A fitted model's guesses for known or invented materials (not calculations):

ML-r2SCAN+rVV10 gives amorphous Al19S81 (remark: a learned potential made the glass) a formation energy of -0.4 eV/atom.
ML-r²SCAN predicts that the (111) MgSr<sub>2</sub>TeO<sub>6</sub> surface in Fm-3m, cubic has a γ<sub>surf</sub> of 1.5 J m⁻².
ML-r²SCAN predicts that the (010) BeHgPO<sub>4</sub> surface in Pna2<sub>1</sub>, orthorhombic has an ionization potential (IP) of 7.0 eV.
ML-r2SCAN+rVV10 predicts that amorphous Sb38As15In12Se35 (remark: a learned potential made the glass) has a mass per unit volume of 5.6 g/cm³.
ML-r2SCAN with HSE06 band edges predicts that V on Cu's site in CuTa2O6 in Pbcn (remark: further charges may be stable) has a (+/0) charge transition level above the VBM of 2.9 eV.
ML-r2SCAN on a learned potential's paths predicts that Cr vacancy hopping in IrRh<sub>2</sub>Cr in Amm2, orthorhombic (path: the easiest) has an E<sub>m</sub> of 2.1 eV.
ML-r2SCAN+rVV10 predicts that the (110) V<sub>3</sub>Ta<sub>2</sub>Si<sub>3</sub> surface in Ibam, orthorhombic has a work function of 4.7 eV.
an ML model of the study of adsorption in HSE06 (starting from r2SCAN's structures) gives the (100) Al<sub>3</sub>Au<sub>2</sub>Mg<sub>2</sub> surface in C2/m, monoclinic a ΔE<sub>ads</sub>(CO) at the HSE06 level of -0.5 eV.
ML-PBEsol predicts that Zn<sub>5</sub>Au<sub>7</sub>Sc in Imm2, orthorhombic has a formation energy from the elements of -0.3 eV/atom.
ML-r²SCAN predicts that the (112) PtRu<sub>3</sub>Y<sub>4</sub> surface in Pmmm, orthorhombic has a γ<sub>surf</sub> of 1.6 J m⁻².
ML-GW (G₀W₀@r2SCAN) gives Zr<sub>2</sub>Sr<sub>3</sub>O<sub>5</sub>S<sub>2</sub> in Cmc2<sub>1</sub>, orthorhombic a predicted E<sub>gap</sub> of 4.6 eV.
ML-r2SCAN+rVV10 gives C2H14Pb2O16P4Sc2 in P2/c a m<sub>h</sub>* of 4 m_e.